Machine-learning estimates, not calculations

Crystal, System, Theory, Remark, Transition level above valence band (+1/0) [eV]
low quartz (silica), Be–vacancy defect pair (Be_Si–V_O), ML-hybrid DFT (HSE06), shallow levels aren't counted, 1.7